Estimated by a model fitted to DFT

According to ML-estimated r2SCAN, the Nb_N-V_N pair in ZrN (space group Fm-3m) (rock-salt) has a migration energy of 4.01 eV.